ML estimates for real and hypothetical materials (not simulated directly):

crystal & space group & system & theory & remark & result \\
\hline
potassium magnesium zinc phosphide (K$_2$MgZnP$_2$) & Ibam, no. 72 & Cu in an interstitial position (Cu$_\text{i}$) & an ML model of the study of a defect (r²SCAN, against HSE06's band edges) & further charges may be stable & defect's formation energy in mid-gap, under the growth that favours it 1.4 eV \\
strontium beryllium telluride (SrBe$_7$Te$_8$) & F$\bar{4}$3m, no. 216 & native Te interstitial (Te$_\text{i}$), in the growth limit that most favours this defect & ML-r²SCAN+rVV10 with HSE06 band edges & further charges may be stable & formation energy with Fermi level in mid gap 2.0 eV \\
yttrium telluride (Y$_2$Te$_3$) & C2/m, no. 12 & substitutional La impurity at the Y site (La$_\text{Y}$), in the growth limit that most favours this defect & ML-r²SCAN+rVV10 with HSE06 band edges & further charges may be stable & formation energy with Fermi level in mid gap 0.3 eV \\
Zn$_2$SnSiP$_4$ & I$\bar{4}$, no. 82 & substitutional Tb impurity at the Zn site (Tb$_\text{Zn}$), in the growth limit that most favours this defect & ML-r²SCAN with HSE06 band edges & further charges may be stable & formation energy with Fermi level in mid gap 2.2 eV \\
gallium aluminum antimonide (GaAl$_3$Sb$_4$) & P$\bar{4}$3m, no. 215 & substitutional Zr impurity at the Sb site (Zr$_\text{Sb}$), in the growth limit that most favours this defect & ML-r²SCAN+rVV10 with HSE06 band edges & further charges may be stable & formation energy with Fermi level in mid gap 3.1 eV \\
Sr3P2 & I-42d & Ge on P's site & an ML model of the study of a defect (r²SCAN+rVV10, against HSE06's band edges) & further charges may be stable & defect's formation energy in mid-gap, under the growth that favours it 0.8 eV \\
Ag$_2$CdGeTe$_3$Se & Cm, no. 8 & H in an interstitial position (H$_\text{i}$) & an ML model of the study of a defect (r²SCAN+rVV10, against HSE06's band edges) & further charges may be stable & defect's formation energy in mid-gap, under the growth that favours it 1.5 eV \\
strontium magnesium molybdenum sulfide (SrMgMo$_6$S$_8$) & P1, no. 1 & substitutional N impurity at the S site (N$_\text{S}$), in the growth limit that most favours this defect & ML-r²SCAN+rVV10 with HSE06 band edges & further charges may be stable & formation energy with Fermi level in mid gap 1.5 eV \\
strontium gallium niobium oxide (Sr$_2$GaNbO$_6$) & I4/m, no. 87 & substitutional Ru impurity at the Ga site (Ru$_\text{Ga}$), in the growth limit that most favours this defect & ML-r²SCAN with HSE06 band edges & further charges may be stable & formation energy with Fermi level in mid gap 0.2 eV \\
PdP2 & C2/c & Zn on P's site, in the growth that favours it most & ML-r²SCAN with HSE06 band edges & further charges may be stable & formation energy with Fermi level in mid gap 1.7 eV \\
CaIn2S4 & Cccm & Dy on In's site, in the growth that favours it most & ML-r²SCAN with HSE06 band edges & further charges may be stable & formation energy with Fermi level in mid gap 1.0 eV \\
IrN2 & P21/c & interstitial Zn & an ML model of the study of a defect (r²SCAN, against HSE06's band edges) & further charges may be stable & defect's formation energy in mid-gap, under the growth that favours it 7.3 eV \\
lanthanum tantalum oxide (LaTaO$_4$) & P2$_1$/c, no. 14 & substitutional Cl impurity at the O site (Cl$_\text{O}$), in the growth limit that most favours this defect & ML-r²SCAN with HSE06 band edges & further charges may be stable & formation energy with Fermi level in mid gap 0.3 eV \\
strontium tin sulfide (SrSnS$_3$) & Pnma, no. 62 & Sr vacancy (V$_\text{Sr}$), in the growth limit that most favours this defect & ML-r²SCAN+rVV10 with HSE06 band edges & further charges may be stable & formation energy with Fermi level in mid gap 1.6 eV \\
Ba$_{12}$BiAs$_3$O$_{20}$ & C2/m, no. 12 & substitutional Sr impurity at the Ba site (Sr$_\text{Ba}$), in the growth limit that most favours this defect & ML-r²SCAN with HSE06 band edges & further charges may be stable & formation energy with Fermi level in mid gap -0.1 eV \\
CuNbCO$_5$ & C2/c, no. 15 & substitutional B impurity at the C site (B$_\text{C}$), in the growth limit that most favours this defect & ML-r²SCAN with HSE06 band edges & further charges may be stable & formation energy with Fermi level in mid gap 0.5 eV \\
Rb2Li2HfS4 & C2/m & Li on Hf's site, in the growth that favours it most & ML-r²SCAN+rVV10 with HSE06 band edges & further charges may be stable & formation energy with Fermi level in mid gap 1.1 eV \\
HgC$_4$F$_6$ & P$\bar{1}$, no. 2 & F antisite on the C site (F$_\text{C}$), in the growth limit that most favours this defect & ML-r²SCAN with HSE06 band edges & further charges may be stable & formation energy with Fermi level in mid gap 1.9 eV \\
Rb$_2$GeSe$_3$ & C2/m, no. 12 & substitutional Al impurity at the Rb site (Al$_\text{Rb}$), in the growth limit that most favours this defect & ML-r²SCAN+rVV10 with HSE06 band edges & further charges may be stable & formation energy with Fermi level in mid gap 1.9 eV \\
RaCuSeF & P4/nmm, no. 129 & substitutional Sc impurity at the Ra site (Sc$_\text{Ra}$), in the growth limit that most favours this defect & ML-r²SCAN with HSE06 band edges & further charges may be stable & formation energy with Fermi level in mid gap 2.4 eV \\
tetragonal Ag2 Ge1 S4 Zn1 & I-4, #82 & $\mathrm{Ag_{Zn}}$ center, in the growth that favours it most & ML-r²SCAN with HSE06 band edges & further charges may be stable & formation energy with Fermi level in mid gap 0.1 eV \\
BiCuS2 & Pnma & Ho on Bi's site, in the growth that favours it most & ML-r²SCAN+rVV10 with HSE06 band edges & further charges may be stable & formation energy with Fermi level in mid gap 0.9 eV \\
lithium tantalum oxide (Li$_3$TaO$_4$) & C2/c, no. 15 & substitutional N impurity at the O site (N$_\text{O}$), in the growth limit that most favours this defect & ML-r²SCAN with HSE06 band edges & further charges may be stable & formation energy with Fermi level in mid gap 1.3 eV \\
TmMoO$_4$F & C2/m, no. 12 & H in an interstitial position (H$_\text{i}$), in the growth limit that most favours this defect & ML-r²SCAN with HSE06 band edges & further charges may be stable & formation energy with Fermi level in mid gap 0.2 eV \\
CsK$_2$Ho(PO$_4$)$_2$ & P$\bar{3}$m1, no. 164 & substitutional Cl impurity at the O site (Cl$_\text{O}$), in the growth limit that most favours this defect & ML-r²SCAN with HSE06 band edges & further charges may be stable & formation energy with Fermi level in mid gap 2.0 eV \\
CsTbZnSe3 & Cmcm & Sb on Se's site, in the growth that favours it most & ML-r²SCAN+rVV10 with HSE06 band edges & further charges may be stable & formation energy with Fermi level in mid gap 1.0 eV \\
kesterite Ag$_2$ZnSnTe$_4$ & - & substitutional Tl impurity at the Zn site (Tl$_\text{Zn}$), in the growth limit that most favours this defect & ML-r²SCAN+rVV10 with HSE06 band edges & further charges may be stable & formation energy with Fermi level in mid gap 0.5 eV \\
SiS$_2$ & Ibam, no. 72 & substitutional P impurity at the Si site (P$_\text{Si}$), in the growth limit that most favours this defect & ML-r²SCAN+rVV10 with HSE06 band edges & further charges may be stable & formation energy with Fermi level in mid gap 1.1 eV \\
BaAgScSe$_2$S & Cmcm, no. 63 & substitutional O impurity at the S site (O$_\text{S}$), in the growth limit that most favours this defect & ML-r²SCAN with HSE06 band edges & further charges may be stable & formation energy with Fermi level in mid gap 1.7 eV \\
Cu$_5$Be$_2$B$_5$Te$_{12}$ & I$\bar{4}$, no. 82 & O in an interstitial position (O$_\text{i}$) & an ML model of the study of a defect (r²SCAN+rVV10, against HSE06's band edges) & further charges may be stable & defect's formation energy in mid-gap, under the growth that favours it 2.7 eV \\
Cd2GeSiP4 & I-4 & Lu on Ge's site & an ML model of the study of a defect (r²SCAN, against HSE06's band edges) & further charges may be stable & defect's formation energy in mid-gap, under the growth that favours it 1.8 eV \\
mercury titanium oxide (Hg$_2$TiO$_4$) & P4$_3$22, no. 95 & substitutional P impurity at the O site (P$_\text{O}$), in the growth limit that most favours this defect & ML-r²SCAN with HSE06 band edges & further charges may be stable & formation energy with Fermi level in mid gap 5.9 eV \\